Task: estimate the ML-r2SCAN result for an AuCu/Cd2SeTe (001) Schottky contact.
Answer: energy per unit interface area 0.71 J/m^2

Task: estimate the ML-r2SCAN result for a HfNi2Si2/CdS (000-1) Schottky contact.
Answer: energy per unit interface area 0.32 J/m^2

Task: estimate the ML-r2SCAN result for RhGe on InP(001).
Answer: energy per unit interface area 0.82 J/m^2

Task: estimate the ML-r2SCAN result for YRh5 on Ge(110).
Answer: energy per unit interface area -1.48 J/m^2

Task: estimate the ML-r2SCAN result for a TiCu2Al/Ge (110) Schottky contact.
Answer: energy per unit interface area 0.89 J/m^2

Q: What does ML-r2SCAN give for a SnP3/InGaAs2 (001) Schottky contact?
A: The energy per unit interface area is 0.58 J/m^2.

Q: What does ML-r2SCAN give for a ZrC/Si (111) Schottky contact, with segregated O?
A: The energy per unit interface area is -0.59 J/m^2.

Task: estimate the ML-r2SCAN result for a Zr5Pb3/GaP (110) Schottky contact.
Answer: energy per unit interface area -0.52 J/m^2

Task: estimate the ML-r2SCAN result for Hf2Si on ZnO(10-10).
Answer: energy per unit interface area -3.19 J/m^2

Task: estimate the ML-r2SCAN result for a V3Pt/ZnO (000-1) Schottky contact.
Answer: energy per unit interface area -0.78 J/m^2

Q: What does ML-r2SCAN give for Pb on F-terminated diamond(110)?
A: The energy per unit interface area is -4.32 J/m^2.

Q: What does ML-r2SCAN give for Ti2N on N-terminated diamond(001)?
A: The energy per unit interface area is 1.84 J/m^2.